Estimates from a network trained on simulations for real and hypothetical materials (not calculations):

[ML-r²SCAN+rVV10] tetragonal Cd2Li5Sr3 [#127]: estimated VBM–CBM gap = 0.0 eV
[ML-r2SCAN] tetragonal Ir5MgZn4 [#123]: estimated VBM–CBM gap = 0.0 eV
[ML-r²SCAN+U] Li4V7O12 [Cm]: estimated VBM–CBM gap = 0.5 eV
[ML-r²SCAN+rVV10] monoclinic Ca5MnSe6 [#12]: estimated VBM–CBM gap = 2.3 eV
[ML-r2SCAN] triclinic Cd8GaP15 [#1]: estimated VBM–CBM gap = 1.1 eV
[ML-r2SCAN] SrMg2Zn9 [R-3m]: estimated VBM–CBM gap = 0.0 eV
[ML-r2SCAN] triclinic AlCa2FO9PtSi2 [#1]: estimated VBM–CBM gap = 2.1 eV
[ML-r²SCAN+D4] LiAuCl4 [I-4]: estimated VBM–CBM gap = 1.9 eV